Surrogate-model predictions:

[ML-r²SCAN+rVV10] RbNaCeAt6 (P-31c): estimated Eg^dir = 0.95 eV
[ML-HSE06] ZnAu2F8 (P21/c): estimated Eg^dir = 3.97 eV
[ML-r2SCAN] BaLi2AlF8 (P-1): estimated Eg^dir = 0.98 eV
[ML-HSE06] C6H9N3O5Se (Cc): estimated Eg^dir = 4.68 eV